a-Si0.67Ta0.33O1.174N0.661 was studied in ML-r²SCAN (remark: a learned potential made the glass), where its predicted bandgap energy with band tails included equals 2.38 eV. Within ML-HSE06+SOC, AlGaSb (Al content 81.25%)/InAlAs (In content 25%), (001) orientation, at the in-plane lattice constant of GaP0.125Sb0.875 (remark: this method failed a lab check) is found to have a CBM of In0.25Al0.75As relative to Al0.8125Ga0.1875Sb of -0.38 eV. Within ML-r2SCAN+U, the (1 0 -2) facet of Li2NiMn(PO4)2 (space group P21/m) is found to have an ionization potential (IP) of 5.62 eV. Within ML-HSE06, CsKSi3Te6Au (space group C2/c) is found to have a predicted Eg of 1.73 eV. Mg and Se on each other's sites in MgCd4Te3Se2 (space group R-3m) (charge: 0) was studied in ML-r2SCAN+rVV10, where its formation energy of a close antisite pair equals 3.05 eV. ZnSSe (Se content 6.25%)/ZnS, (001) orientation, at the in-plane lattice constant of InP was studied in ML-HSE06+SOC (remark: this method failed a lab check), where its CBM of ZnS relative to ZnS0.9375Se0.0625 equals 0.01 eV. Fm-3m ZrC(100) with a Pnnm FeAs2(101) overlayer was studied in ML-r2SCAN+rVV10 (remark: this method failed a lab check), where its work of separation equals 2.13 J m⁻². The (1 0 2) facet of NiAgZnBi2 (space group P4/nmm) was studied in ML-PBEsol, where its surface energy γ equals 0.59 J m⁻².